{"compound": "amorphous Co39Fe32P22Hf7", "method": "ML-r2SCAN", "remark": "a learned potential made the glass", "energy of formation ΔE_f [eV/atom]": -0.24}
{"compound": "SiO2–Al2O3–WO3 glass (50.3 mol% SiO2, 19.8 mol% Al2O3, 29.9 mol% WO3)", "method": "ML-r2SCAN+rVV10", "remark": "a learned potential made the glass", "energy of formation ΔE_f [eV/atom]": -2.74}
{"compound": "amorphous Al54Sr38Mg8 oxide", "method": "ML-r2SCAN+rVV10", "remark": "a learned potential made the glass", "energy of formation ΔE_f [eV/atom]": -3.23}
{"compound": "Zr48N41B11 glass", "method": "ML-r2SCAN", "remark": "a learned potential made the glass", "energy of formation ΔE_f [eV/atom]": -1.36}